These calculated values have been blurred a little, so none is exact.

With exchange and correlation described by approximate HSE, the transition level above valence band (+3/+1) for C on O's site next to F on O's site in HfZrO4 (Pc, an ordered alloy) is about 3.0 eV.
Note on the (Zr_Al–Zn_Al) defect complex in sapphire (Al2O3): transition level above valence band (+1/0) with approximate HSE is about 0.57 eV.
The approximate HSE binding energy (positive if they attract) (Fermi level at the valence band's top) for the (N_O–Al_Ga) defect complex in monoclinic InGaZnO4 (P2/m, #10, ordered alloy) (remark: Al_Ga–N_O(+5) may not be converged; N_O(+5) may not be converged) is about -0.27 eV.
For the (H_i–Mg_Ti) defect complex in tetragonal SrTiO3 (I4/mcm, #140) (remark: sensitive to the host's soft mode; the perfect host can distort, which the reference lacks; the host may rearrange around Mg_Ti–H_i(+1)), the approximate HSE metastable transition level below conduction band (+1/0) is about 3.11 eV.
Our approximate HSE estimate of the binding energy (positive if they attract) (between neutral defects) for the (In_Ga–In_Ga) defect complex in GaN is about -0.2 eV.
The short answer is that the approximate HSE binding energy (positive if they attract) (between neutral defects) for the (Cu_i–Ga_Si) defect complex in Si is 1.41 eV.
Entry for SnO2(100) on a PdS(101) substrate: approximate r²SCAN+rVV10 with HSE06 band edges valence offset (film less substrate) = -1.77 eV.
Entry for the Va_B defect in cubic BN (remark: v_B(-3) may not be converged): approximate r²SCAN transition level above valence band (-2/-3) = 3.3 eV.
The approximate HSE functional places the migration barrier (in all three dimensions) for Sb hopping between interstitial positions in MgO (singly negative) at about 0.84 eV.
Evaluating the hole barrier for an Au/ZnTe(110) stack (remark: this method failed a lab check: a barrier's change between two contacts on one III–V crystal; this method failed a lab check: a barrier's change between two nitrides or other such compounds on Si or Ge) with approximate r²SCAN with HSE06 band edges gives 0.9 eV.
The upper bound on the migration barrier (in all three dimensions) for Mn hopping between interstitial positions in AlN (singly positive) (remark: The lowest form's or the saddle's largest moves, in the smaller cell and then in HSE06, add up to over 0.8 Å, so HSE06's value is less sure; At the highest saddle the closed shell isn't the lowest electronic state; If the spin changes on the way, to 4 unpaired electrons, the barrier in r2SCAN could be as low as 0.92 eV; If the spin changes on the way, to 4 unpaired electrons, the barrier in HSE06 could be as low as 0.72 eV; If the spin changes on the way, to 2 unpaired electrons, the barrier in r2SCAN in the smaller cell could be as low as 1.69 eV), according to approximate r²SCAN, is 4.55 eV.
What does approximate HSE give for the binding energy (positive if they attract) (between neutral defects) of Sn on Si's site next to interstitial F in diamond cubic Si (Fd-3m)? about 0.47 eV.
